Surrogate-model predictions

cubic YP(100) on top of cubic KBr(100)
functional: surrogate r2SCAN+rVV10
remark: this method failed a lab check: work of separation
ideal work of separation: 0.3 J m-2

C15 NdPt2(100) on top of cubic ZrMo2(100)
functional: surrogate r2SCAN+rVV10
ideal work of separation: 4.9 J m-2

α-Ga(100) on top of rhombohedral LaCuO2(01-12)
functional: surrogate r2SCAN+rVV10
remark: this method failed a lab check: work of separation
ideal work of separation: 0.9 J m-2

Mg(0001)/AlF3(11−20) (rhombohedral trifluoride structure) stack
functional: surrogate r2SCAN+rVV10
remark: this method failed a lab check: a work of adhesion's change between two substrates
ideal work of separation: 0.4 J m-2

pyrite-type RuTe2(100) on top of rhombohedral Ba2PCl(10-14)
functional: surrogate r2SCAN+rVV10
ideal work of separation: 0.7 J m-2

antiperovskite Ti3AlN(110) on top of orthorhombic Sr2Nb2O7(010)
functional: surrogate r2SCAN+rVV10
remark: this method failed a lab check: work of separation
ideal work of separation: 3.3 J m-2

fcc Au(100) on top of cubic AgBr(100)
functional: surrogate r2SCAN+rVV10
remark: this method failed a lab check: work of separation
ideal work of separation: 1.2 J m-2

tetragonal Mo5Si3(101) on top of cubic SrO(100)
functional: surrogate r2SCAN+rVV10
remark: this method failed a lab check: work of separation
ideal work of separation: 1.3 J m-2

cubic YH2(110) on top of cubic TiC(100)
functional: surrogate r2SCAN+rVV10
ideal work of separation: 1.8 J m-2

I4/mmm Gd2BiO2(103) on P212121 BaSiO3(001)
functional: surrogate r2SCAN+rVV10
remark: this method failed a lab check: work of separation
ideal work of separation: 1.1 J m-2

fluorite-type NiSi2(110) on top of tetragonal MgF2(100)
functional: surrogate r2SCAN+rVV10
remark: this method failed a lab check: work of separation
ideal work of separation: 0.3 J m-2

R-3c AlF3(0001) on P63/mmc BaNiO3(10-10)
functional: surrogate r2SCAN+rVV10
ideal work of separation: 0.4 J m-2

hexagonal WS2(0001) on top of hexagonal SrCuAs(11-20)
functional: surrogate r2SCAN+rVV10
ideal work of separation: 0.5 J m-2

rocksaline MgMoN2(10-10) on top of cuprite Cu2O(111)
functional: surrogate r2SCAN+rVV10
ideal work of separation: 1.6 J m-2

fcc Au(100) on top of orthorhombic ScSi(010)
functional: surrogate r2SCAN+rVV10
ideal work of separation: 2.8 J m-2

cubic InSb(110) on top of half-Heusler YNiSb(110)
functional: surrogate r2SCAN+rVV10
ideal work of separation: 1.8 J m-2

orthorhombic Ti6Ge5(010) on top of tetragonal Mo2B(001)
functional: surrogate r2SCAN+rVV10
ideal work of separation: 4.1 J m-2

L12 Ni3Si(100) on top of cubic ScAs(100)
functional: surrogate r2SCAN+rVV10
ideal work of separation: 3.1 J m-2

I4/mmm Mn2Au(001) on R-3m CdCN2(01-12)
functional: surrogate r2SCAN+rVV10
remark: this method failed a lab check: work of separation
ideal work of separation: 1.2 J m-2

cubic CoGa(110) on top of trigonal Co2AlSi2(11-20)
functional: surrogate r2SCAN+rVV10
ideal work of separation: 3.1 J m-2

cubic TiC(100) on top of rhombohedral KLaS2(10-14)
functional: surrogate r2SCAN+rVV10
remark: this method failed a lab check: work of separation
ideal work of separation: 0.6 J m-2

orthorhombic HfSi(210) on top of tetragonal TiAlN2(001) [rock salt (100)]
functional: surrogate r2SCAN+rVV10
ideal work of separation: 2.2 J m-2

hexagonal La10Si8O3(10-10) on top of hexagonal BeO(11-20)
functional: surrogate r2SCAN+rVV10
remark: this method failed a lab check: work of separation
ideal work of separation: 0.8 J m-2

Ba(110) on Si-ended Mo5Si3(110) (W5Si3 structure)
functional: surrogate r2SCAN+rVV10
remark: this method has passed no lab check, and failed one on pairs that react
ideal work of separation: 1.9 J m-2